Values estimated by a neural network for known or invented materials (not calculations).

According to ML-r2SCAN on a learned potential's paths, O vacancy diffusion in GaY7O12 (space group C2/c) (ion charge: -2, path: the easiest) has a migration barrier E_m of 0.96 eV.